Estimates, from a fitted model

For each compound: ML-estimated Debye temperature [K]; ML-estimated bulk modulus [GPa]; ML-estimated highest phonon frequency [cm⁻¹]; ML-estimated melting point T_m [K]; ML-estimated thermal conductivity [W/mK]
SrAl0.92Ga0.08Ge 260 49.7 369 1300 11.1
Cu3NaRu4S12 (Im-3) 350 117 428 1200 3.05
NiSb3 240 88 230 950 21.3
VInCo2 380 175 237 1600 14.6
Pb0.18Ti0.9Se0.1Te0.82 230 54 287 1600 0.98
TbSn2Co9 330 151 285 1400 10.3
CaNi1.27As2Pt0.7 (I4/mmm) 280 97 256 1500 24.6
HoInS 230 69 262 1600 14.6
CaSSi 430 59 420 1600 5.6
NiCr2As2 340 113 307 1300 4.90
Hf0.9Zr0.1S2 230 38.6 339 1700 5.6
Mo0.5V0.5 400 218 287 2400 99
YbSbSc 240 64 213 1900 4.31
DySi2Pt 340 141 398 1900 19.5
Mg3Sb1.97Te0.03 230 39.1 250 1300 1.57
Cu0.95Ag0.05Ge 330 99 259 780 38.5
EuSi2C 380 91 742 1600 7.7
Lu0.7Sc0.3MnSi 360 111 367 1700 3.47
AuBiMg 160 65 174 900 12.3
ScCu4Sn 350 113 271 1300 28.7
Ca4Sb2S 300 45.1 302 1700 1.51
Li0.3Ti0.63V0.37O2 570 137 810 1800 3.57
Re3IrN 390 375 461 2300 25.5
YCu3W4O12 410 179 811 1600 2.24